Calculated results with some random noise added

approximate HSE06 predicts that Lu on Hf's site in o-HfO2 [Pca21] has a E(0/-1) − E_VBM of 1.66 eV. approximate HSE06 gives C on Si's site next to Pt on Si's site in silicon a ε(0/-1) − E_V of 0.83 eV. approximate HSE06 gives the Ca-on-Ga substitution and Zr substituting for Ga on neighbouring sites in β-Ga2O3 a location of ε(+1/0) above the valence band edge of -0.09 eV. approximate HSE06 predicts that the nearest-neighbour pair of one F atom in place of a host O atom and the Si vacancy in hafnon, HfSiO4 (remark: the host may rearrange around F_O–v_Si(+2); a lower state of F_O–v_Si(+2) may be missing; F_O–v_Si(+1) can rearrange into a lower defect; the host may rearrange around F_O–v_Si(+1); F_O–v_Si can rearrange into a lower defect) has a transition level above valence band (+2/+1) of 1.69 eV.